| formula | functional | remark | electron barrier [eV] |
|---|---|---|---|
| monolayer α-In2Se3 (tetrahedral In down) contacted by Ru(11-20) | ML-r2SCAN+rVV10 with HSE06 band edges | this method failed a lab check | 0.27 |
| monolayer WSi2N4 contacted by Ni(111) | ML-r2SCAN+rVV10 with HSE06 band edges | this method failed a lab check | 0.78 |
| monolayer WSSe (Se side down) on Ag(110) | ML-r2SCAN+rVV10 with HSE06 band edges | this method failed a lab check | 0.64 |
| monolayer α-In2Se3 (octahedral In down) contacted by Ir(111) | ML-r2SCAN+rVV10 with HSE06 band edges | this method failed a lab check | -0.28 |